| crystal | space group | case | functional | remark | (0/−) CTL above the VBM [eV] |
|---|---|---|---|---|---|
| Ca2BiF | P21/c | I on F's site | ML-r²SCAN+rVV10 with HSE06 band edges | further charges may be stable | 1.35 |
| wurtzite-stannite Cu<sub>2</sub>MgSiSe<sub>4</sub> | - | sulfur-on-selenium substitution | ML-r²SCAN with HSE06 band edges | further charges may be stable | 2.18 |